Machine-learning estimates, not calculations

ML-r2SCAN+rVV10 gives Pm-3m SmRh(111) on I4/mcm Mo5Ge3(110) a work of separation W_sep of 3.61 J/m².
ML-r2SCAN+rVV10 predicts that cementite-type Cr3C (011) covered by rock-salt PaN (100) has a work of separation W_sep of 3.45 J/m².
ML-r2SCAN+rVV10 predicts that TiSi2 (010) [Cmcm] covered by fcc Cu (111) has a work of separation W_sep of 3.18 J/m².
ML-r2SCAN+rVV10 predicts that the interface between Tl (0001) and Al-terminated LiAlO2 (101) (remark: this method failed a lab check: a work of adhesion's change between two substrates) has a work of separation W_sep of 0.67 J/m².
ML-r2SCAN+rVV10 gives cubic CeO2 (110) covered by CsCl-type TlCl (100) a work of separation W_sep of 0.53 J/m².
ML-r2SCAN+rVV10 gives L12 HfIr3 (111) covered by hexagonal Zn (0001) a work of separation W_sep of 3.3 J/m².
ML-r2SCAN+rVV10 predicts that In(101) on LiGaO2(010) (β-NaFeO2 structure) (remark: this method failed a lab check: a work of adhesion's change between two substrates) has a work of separation W_sep of 0.92 J/m².
ML-r2SCAN+rVV10 predicts that fcc Al (110) covered by rutile RuO2 (110) has a work of separation W_sep of 3.39 J/m².
ML-r2SCAN+rVV10 predicts that the interface between RuAl (110) and corundum-structured Al2O3 (11−20) (remark: this method failed a lab check: a work of adhesion's change between two substrates) has a work of separation W_sep of 1.76 J/m².
ML-r2SCAN+rVV10 predicts that tetragonal Cu2CdGeSe4 (103) covered by hexagonal Ti (0001) (remark: this method failed a lab check: work of separation) has a work of separation W_sep of 3.13 J/m².
ML-r2SCAN+rVV10 gives I4/mmm TiAl3(101) on P6/mmm SrAg5(11-21) a work of separation W_sep of 2.24 J/m².
ML-r2SCAN+rVV10 gives cubic CdF2 (111) covered by orthorhombic Hf3AlN (021) (remark: this method failed a lab check: work of separation) a work of separation W_sep of 2.47 J/m².
ML-r2SCAN+rVV10 gives P-3m1 ZrS2(0001) on P4/nmm NaMgAs(001) a work of separation W_sep of 0.51 J/m².
ML-r2SCAN+rVV10 gives orthorhombic BiInO3 (100) covered by scheelite-type SrZnF4 (001) a work of separation W_sep of 1.13 J/m².
ML-r2SCAN+rVV10 gives the interface between W (110) and graphite-structured C (0001) (remark: this method failed its lab check) a work of separation W_sep of 0.67 J/m².
ML-r2SCAN+rVV10 predicts that hcp Er (0001) covered by L12 CuAu3 (111) has a work of separation W_sep of 3.44 J/m².
ML-r2SCAN+rVV10 predicts that Fm-3m Rh(111) on C2/m ZnV2O6(001) (remark: this method failed a lab check: work of separation) has a work of separation W_sep of 1.31 J/m².
ML-r2SCAN+rVV10 predicts that Nb(110) on MgB2(10−11) (aluminium diboride structure) (remark: this method has passed no lab check, and failed one on pairs that react) has a work of separation W_sep of 3.74 J/m².
ML-r2SCAN+rVV10 gives tetragonal K2PdCl4 (001) covered by cubic PbTe (100) a work of separation W_sep of 0.23 J/m².
ML-r2SCAN+rVV10 gives fcc Ni (100) covered by CaCu5-type YCo5 (0001) a work of separation W_sep of 4.22 J/m².
ML-r2SCAN+rVV10 predicts that orthorhombic ScAlN2 (100) [wurtzite (11-20)] covered by fcc Pb (100) (remark: this method failed a lab check: work of separation) has a work of separation W_sep of 0.86 J/m².
ML-r2SCAN+rVV10 predicts that P213 RuSi(100) on I41/amd YPO4(110) has a work of separation W_sep of 0.72 J/m².
ML-r2SCAN+rVV10 predicts that P63/mmc Re(10-10) on Cmcm InI(010) (remark: this method failed a lab check: work of separation) has a work of separation W_sep of 1.36 J/m².
ML-r2SCAN+rVV10 predicts that the interface between CoAl (110) and Mo2C (101) (remark: this method has passed no lab check, and failed one on pairs that react) has a work of separation W_sep of 3.74 J/m².
ML-r2SCAN+rVV10 gives P63/mcm Zr5Al3C(10-11) on P4/nmm LaOF(100) (remark: this method failed a lab check: work of separation) a work of separation W_sep of 1.32 J/m².
ML-r2SCAN+rVV10 gives Fm-3m LaTe(100) on Pm-3m ScRh3(111) a work of separation W_sep of 2.52 J/m².
ML-r2SCAN+rVV10 gives cubic CsCl (110) covered by hexagonal Hf (10-11) (remark: this method failed a lab check: work of separation) a work of separation W_sep of 0.8 J/m².
ML-r2SCAN+rVV10 predicts that orthorhombic AuSn4 (110) covered by rock-salt ThSe (100) has a work of separation W_sep of 1.67 J/m².
ML-r2SCAN+rVV10 gives Fmmm Rb2P3(001) on F-43m SiC(110) a work of separation W_sep of 0.53 J/m².
ML-r2SCAN+rVV10 gives rhombohedral NaTmS2 (0001) covered by fcc Au (111) (remark: this method failed a lab check: work of separation) a work of separation W_sep of 0.5 J/m².
ML-r2SCAN+rVV10 gives tetragonal La2Pd2O5 (110) covered by WC-type MoP (0001) (remark: this method failed a lab check: work of separation) a work of separation W_sep of 2.3 J/m².
ML-r2SCAN+rVV10 gives tetragonal RuIn3 (101) covered by fcc Co (110) (remark: this method failed a lab check: work of separation) a work of separation W_sep of 2.7 J/m².